compound	space group	case	functional	remark	result
ScFeZrPd	P4mm, no. 99	-	ML-DFT (r2SCAN)	-	ΔE_f -0.41 eV per atom
BaHoCo4O7	P4/mmm, no. 123	-	ML-r2SCAN+U	-	hole eff. mass 2.58 m_0
stack of two AgCSO3F3 monolayers	-	-	ML-r2SCAN+rVV10	this method failed a lab check	work of separation 0.147 J/m2
amorphous silicon magnesium oxynitride (Mg/(Si+Mg) = 0.25, N/(N+O) = 0.18)	-	-	an ML model of a learned potential	-	dens. 2.55 g/cc
WS2(0001)/ZnTe(100) heterojunction	-	-	ML-r2SCAN+rVV10 with HSE06 band edges	-	valence band offset E_v(WS2) − E_v(ZnTe) -0.76 eV
amorphous Si0.8Ga0.2O1.9 on InSb	-	-	ML-r2SCAN with hybrid band edges	a learned potential made the glass; this method failed a lab check	conduction band discontinuity (Si0.8Ga0.2O1.9 minus InSb) 3.99 eV
In0.5Al0.1875Ga0.3125As0.375P0.625/In0.5625Al0.4375As heterojunction on InP(110)	-	-	ML-HSE06 + spin-orbit coupling	this method failed a lab check	valence band offset E_v(In0.5Al0.1875Ga0.3125As0.375P0.625) − E_v(In0.5625Al0.4375As) -0.06 eV
K2S3(110) deposited on SrSe(100)	-	-	ML-r2SCAN+rVV10	this method failed a lab check	work of separation 0.35 J/m2
a-La0.7Y0.3O1.29N0.14 on top of GaN	-	-	ML-r2SCAN with hybrid band edges	a learned potential made the glass; this method failed a lab check	conduction band discontinuity (La0.7Y0.3O1.29N0.14 minus GaN) 1.20 eV
a-Sr0.65Ta0.35O1.52	-	-	ML-r2SCAN+rVV10	a learned potential made the glass	elastic modulus (E) 61 GPa
Sc6Rh8Pb3	P4/mmm, no. 123	-	ML-PBEsol + spin-orbit coupling	-	electron-phonon resistivity at 300 K 23.8 μΩ·cm
CuHgBeAlTe4	Pc, no. 7	at 300 kelvin	ML-r2SCAN+rVV10	-	lattice thermal conductivity κ_pure of isotopically pure material 2.65 W m⁻¹ K⁻¹
Fe0.52Co0.26B0.22 metallic glass	-	-	ML-DFT (r2SCAN)	a learned potential made the glass	formation energy per atom (E_form) 0.00 eV per atom
Th3Be7Sb3MoN7	Cmcm, no. 63	-	ML-DD-r2SCANH with spin-orbit coupling	-	predicted band gap 0.72 eV
stack of two Zr2PTe2 monolayers	-	-	ML-r2SCAN+rVV10	this method failed a lab check	work of separation 0.361 J/m2
Mg0.3125Zn0.6875O/In0.375Al0.1875Ga0.4375N heterojunction on ZnO(10−10)	-	-	ML-HSE06 + spin-orbit coupling	this method failed a lab check	valence band offset E_v(Mg0.3125Zn0.6875O) − E_v(In0.375Al0.1875Ga0.4375N) -0.39 eV